PtCr3N2 in P63/mmc by ML-r2SCAN => estimated band gap 0.00 eV
BCNdTe in Cmce by ML-OFR2 (remark: 4f levels left out) => estimated band gap 0.00 eV
NaO8Rb3Tc2 in C2/m by ML-r2SCAN => estimated band gap 0.19 eV
AlCoIr4Mn6U2 in R-3m by ML-r2SCAN => estimated band gap 0.00 eV
AgHfO4 in P2_1/c by ML-r2SCAN+U => estimated band gap 0.36 eV
Sr3BiO6 in R-3 by ML-r2SCAN => estimated band gap 0.00 eV
Ca3Fe3O16P4 in P-1 by ML-r2SCAN+U => estimated band gap 3.17 eV
Bi4P2O3 in I-4m2 by ML-r2SCAN+rVV10 => estimated band gap 0.00 eV
CeO4Ra2 in Pbam by ML-r2SCAN => estimated band gap 2.37 eV
Ge6S4Sc3Te2Y9 in P4/nmm by ML-r2SCAN+rVV10 => estimated band gap 0.00 eV
SrMgAsF in R-3m by ML-r2SCAN+rVV10 => estimated band gap 2.08 eV
Al2HfO5 in P3m1 by ML-r2SCAN+rVV10 => estimated band gap 4.46 eV
SnZr3 in I4/mmm by ML-r2SCAN => estimated band gap 0.00 eV
La5CuTi3O15 in P21/m by ML-r2SCAN+U => estimated band gap 0.92 eV
Lu6PaO12 in C2/m by ML-r2SCAN => estimated band gap 0.00 eV
Be2BrCl4I4Rb5 in Immm by ML-r2SCAN+rVV10 => estimated band gap 4.75 eV